Q: What does ML-r²SCAN+rVV10 give for Hf3 Si4 (103) (I4/mmm)?
A: The work function Φ is 4.26 eV.